{"formula": "Mg5In4Ag6Sn3Se4S16", "sg": "No. 8", "xc": "ML-r²SCAN+rVV10 shifted to the HSE06 gap", "birefringence at 589 nm": 0.096}
{"formula": "(PH4)2NbOF5", "sg": "No. 15", "xc": "ML-r²SCAN+rVV10 shifted to the HSE06 gap", "birefringence at 589 nm": 0.085}